Estimates from a network trained on simulations for real and hypothetical materials

ML-DFT (r2SCAN) run on tetragonal Rh5SnSi (P4/mmm) finished: formation energy per atom = -0.40 eV per atom
ML-DFT (r2SCAN) run on cubic Sn (Fd-3m), dilute Ir dopant finished: solution energy relative to the elemental solute = 1.18 eV
ML-r²SCAN+rVV10 run on trigonal KAgIn2Br8 (P-3) finished: hole effective mass m_p* = 3.8 m_0
ML-r²SCAN+rVV10 with HSE06 band edges run on orthorhombic AlInN2(100) [wurtzite (11-20)] covered by tetragonal tungsten disilicide (110), fit 2 (remark: this method failed a lab check) finished: Φ_Bn = 0.38 eV
ML-r²SCAN+rVV10 run on monoclinic Ce2TiS6 (C2/m) finished: average electron effective mass = 13.5 m_0
ML-r²SCAN with HSE06's shift run on amorphous indium-boron-selenium (10 at.% In, 12 at.% B and 78 at.% Se) (remark: a learned potential made the glass; this method failed a lab check) finished: estimated Tauc-plot optical bandgap = 1.49 eV
ML-DFT (r2SCAN) run on triclinic Co3Ge2Si (P1) finished: formation energy per atom = -0.15 eV per atom
ML-DFT (r2SCAN) run on orthorhombic Rh5GaB2 (Immm), paired Ga-on-B and B-on-Ga antisites, charge: 0 finished: total energy change on exchanging the positions of two nearby atoms = 1.22 eV
ML-DFT (r2SCAN) run on tetragonal NiSi4 (I41/amd) finished: formation energy per atom = -0.05 eV per atom
ML-DFT (r2SCAN) run on (01-1)-oriented triclinic AlInHgGeN4 surface (P-1) finished: ionisation energy = 5.41 eV
ML-DFT (r2SCAN) run on monoclinic Sr3Si8Pd3Pt5 (P2/c) finished: estimated energy gap = 0.00 eV
ML-r²SCAN+rVV10 run on orthorhombic K5Gd2Sc3S10 (Cmcm) finished: G = 31.4 GPa
ML-DFT (r2SCAN) run on ReSiSn3Ir3 (Im-3m), (211) surface finished: work function Φ = 4.62 eV
ML-DFT (r2SCAN) run on orthorhombic Ta2VP (Cmcm) finished: free-carrier plasma frequency = 3.32 eV
ML-DFT (r2SCAN) run on CaZnSbF (P4/nmm), (100) surface, from the bulk band edges finished: ionisation energy = 3.47 eV
ML-hybrid DFT (HSE06) run on CaSnO3 (Pnma), Co on O's site (remark: further charges may be stable) finished: acceptor level (0/-) above E_v = 3.70 eV
ML-DFT (r2SCAN) run on Ta2AlC on Si(111), with segregated Ge finished: interface energy per unit area = 0.65 J m-2
ML-DFT (r2SCAN) run on trinickel silicide/SiGe(001) stack finished: interface energy per unit area = 0.92 J m-2
ML-r²SCAN+rVV10 run on trigonal Tl2As2PdSe3S3 (P-3) finished: average electron effective mass = 0.59 m_0
ML-DFT (r2SCAN) run on monoclinic Sr2Ce3O8 (C2/m), neutral oxygen vacancy, O-rich conditions finished: formation energy = 4.93 eV
ML-r²SCAN+rVV10 run on rhombohedral bismuth(0001) on tetragonal magnesium silicon arsenide (110) (remark: this method failed a lab check) finished: work per unit area to separate the interface into two free surfaces = 0.41 J m-2
ML-r²SCAN+rVV10 run on (10-10)-oriented trigonal CaLa2N surface (P-3m1) finished: specific surface energy = 0.77 J m-2
ML-r²SCAN with HSE06 band edges run on orthorhombic Tm3B5O12 (Pmna), hydrogen in an interstitial position, at the allowed chemical potentials that minimize its formation energy (remark: further charges may be stable) finished: formation energy ΔE_f with the Fermi level at the center of the bandgap = 1.81 eV
ML-hybrid DFT (HSE06) run on HfZr2TiO8 (P21), interstitial Li (remark: further charges may be stable) finished: donor level (+/0) above E_v = 3.98 eV